Learned estimates of DFT results for known or invented materials.

With ML-HSE06 + spin-orbit coupling, we obtain for In0.625Al0.375As0.875P0.125/AlAs0.5Sb0.5 on InP(001) (remark: this method failed a lab check) a band offset VBM(first layer) − VBM(second layer) of -0.2 eV.

Calculations on In0.5625Ga0.4375As0.125P0.875/AlP0.875Sb0.125 on AlAs(001) with ML-HSE06 + spin-orbit coupling (remark: this method failed a lab check) yield a band offset VBM(first layer) − VBM(second layer) of 0.1 eV.

With ML-HSE06 + spin-orbit coupling, we obtain for the Al0.875In0.125P–AlAs heterointerface on a (110) InAs substrate (remark: this method failed a lab check) a band offset VBM(first layer) − VBM(second layer) of -0.2 eV.

Calculations on the Al0.75In0.25N–In0.0625Al0.625Ga0.3125N heterointerface on a (0001) GaN substrate with ML-HSE06 + spin-orbit coupling (remark: this method failed a lab check) yield a band offset VBM(first layer) − VBM(second layer) of 0.2 eV.

Calculations on the Ge–Ga0.125In0.875As heterointerface on a (001) GaAs0.875Sb0.125 substrate with ML-HSE06 + spin-orbit coupling (remark: this method failed a lab check) yield a band offset VBM(first layer) − VBM(second layer) of 0.3 eV.

With ML-HSE06 + spin-orbit coupling, we obtain for the In0.3125Ga0.6875As0.25P0.75–Al0.875Ga0.125As0.5625P0.4375 heterointerface on a (001) GaAs substrate (remark: this method failed a lab check) a band offset VBM(first layer) − VBM(second layer) of 0.3 eV.

Calculations on the InAs–Al0.25In0.75P heterointerface on a (110) AlSb substrate with ML-HSE06 + spin-orbit coupling (remark: this method failed a lab check) yield a band offset VBM(first layer) − VBM(second layer) of 0.3 eV.

Calculations on the Al0.125In0.875As–In0.25Al0.75As0.6875P0.3125 heterointerface on a (001) GaP0.75Sb0.25 substrate with ML-HSE06 + spin-orbit coupling (remark: this method failed a lab check) yield a band offset VBM(first layer) − VBM(second layer) of 0.7 eV.

With ML-HSE06 + spin-orbit coupling, we obtain for the In0.25Ga0.75As0.75P0.25–Zn0.875Mg0.125S0.125Se0.875 heterointerface on a (110) Ge substrate (remark: this method failed a lab check) a band offset VBM(first layer) − VBM(second layer) of 1.1 eV.

Calculations on the GaSb0.6875As0.3125–MgTe0.25Se0.75 heterointerface on a (001) GaSb substrate with ML-HSE06 + spin-orbit coupling (remark: this method failed a lab check) yield a band offset VBM(first layer) − VBM(second layer) of 1.8 eV.

With ML-HSE06 + spin-orbit coupling, we obtain for the InP0.875As0.125–GaSb0.6875As0.3125 heterointerface on a (001) InP substrate (remark: this method failed a lab check) a band offset VBM(first layer) − VBM(second layer) of -0.9 eV.

With ML-HSE06 + spin-orbit coupling, we obtain for In0.4375Al0.5625As0.9375Sb0.0625/In0.5625Al0.4375As on Ge(110) (remark: this method failed a lab check) a band offset VBM(first layer) − VBM(second layer) of 0.0 eV.